Machine-learning estimates, not calculations

When Si at a site normally held by Hf immediately neighbouring the Be_Hf substitutional defect in ferroelectric orthorhombic HfO2 is calculated with surrogate HSE06 (remark: shallow levels aren't counted), the thermodynamic charge transition level (0/-2) from the valence band is 1.65 eV.